According to ML-r2SCAN meta-GGA, TiZr₅Ru₆Ba₁₂O₃₆ in P3̄m1 (remark: without LO-TO splitting) has an ω_max(Γ) of 804 cm^-1.
At the ML-r2SCAN with HSE06 band edges level, a ScAl₃ contact on Ga₂AsP(110) (remark: this method failed a lab check) shows an n-type Schottky barrier of 0.9 eV.
According to ML-r2SCAN+rVV10, non-crystalline Al₀.₅₇Mg₀.₃₂P₀.₁₁O₁.₄₅ (remark: a learned potential made the glass) has an energy of formation of -3.1 eV/atom.
According to ML-r2SCAN with HSE06 band edges, MoIr3 on AlGaN2(10-10) (remark: this method failed a lab check) has an n-type Schottky barrier of 2.1 eV.
According to ML-r2SCAN meta-GGA, the Os₅VHf₄ (100) surface in P4/mmm has a γ_surf of 3.0 J m⁻².
According to ML-HSE06 hybrid DFT, NpLiBr₄ in C2/c has an estimated E_gap of 3.4 eV.
According to ML-DFT (PBEsol), Sc₂PSe in R3̄m has a ρ(300 K) of 16 μΩ-cm.
According to ML-r2SCAN meta-GGA, the MoPO₄·H₂O (101) surface in C2/c (from the bulk band edges) has an ionisation energy of 6.5 eV.
According to ML-HSE06 hybrid DFT, N substituting for Se in ZnAgPSe₄ in Pna2₁ (remark: further charges may be stable) has an E(1+/0) - E_VBM of 0.0 eV.
At the ML-r2SCAN meta-GGA level, NiMnGe in P4/nmm shows an estimated E_gap of 0.0 eV.
According to an ML model of a learned potential, non-crystalline silicon tantalum oxynitride (Ta/(Si+Ta) = 0.18, N/(N+O) = 0.14) has a ρ_mass of 3.3 g/cm³.
At the ML model of a learned potential level, non-crystalline silicon lanthanum oxynitride (La/(Si+La) = 0.42, N/(N+O) = 0.21) shows a ρ_mass of 4.4 g/cm³.
At the ML-r2SCAN with HSE06's shift level, non-crystalline Ga₀.₁₄Ge₀.₁₇Te₀.₅₅Se₀.₁₄ (remark: a learned potential made the glass; this method failed a lab check) shows an estimated Tauc gap of 0.7 eV.
At the ML model of the study of a defect (r2SCAN, against HSE06's band edges) level, Cu on Mg's site in Mg3V2O8 in Cmce (remark: further charges may be stable) shows a defect formation energy for a midgap Fermi level, minimized over the allowed atomic chemical potentials of 0.4 eV.
According to ML-r2SCAN+rVV10, non-crystalline Ta₀.₆₂Nb₀.₂₆Y₀.₁₂O₂.₃₈ (remark: a learned potential made the glass) has an energy of formation of -3.1 eV/atom.
According to ML-RPBE, the Al₃CuY₈ (101̄0) surface in P6₃mc has an E_ads of CH₃ (RPBE) of -0.1 eV.
At the ML-r2SCAN meta-GGA level, a neutral O vacancy defect in W₂ZnTa₅LiO₁₈ in R3 (under oxygen-rich conditions) shows a defect formation enthalpy ΔHf of 5.6 eV.
According to ML-r2SCAN+rVV10, melt-quenched amorphous Ta13.7Si9Hf8.4O68.9 (remark: a learned potential made the glass) has an E of 87 GPa.
At the ML-r2SCAN meta-GGA level, Pt₃PdLa₂Ge₄ in P4̄m2 shows a bare plasma frequency ωpl of 4.4 eV.
At the ML-r2SCAN meta-GGA level, the Co₅Fe₂YB₂ (150) surface in Immm shows a ΔE_ads(NH₃) at the r²SCAN level of -1.1 eV.
At the ML-r2SCAN meta-GGA level, the (100) surface of Ba2N2Te in C2/c (from the bulk band edges) shows an ionisation energy of 2.8 eV.
At the ML-r2SCAN meta-GGA level, a V₃Pt contact on ZnO(101̄0) shows an interface energy of 1.0 J m⁻².
According to ML-r2SCAN meta-GGA, Ga₂Pt₂Pr in P3m1 has a bare plasma frequency ωpl of 4.8 eV.
At the ML-HSE06 hybrid DFT level, NiV2O6 in Pbcn shows an estimated E_gap of 3.0 eV.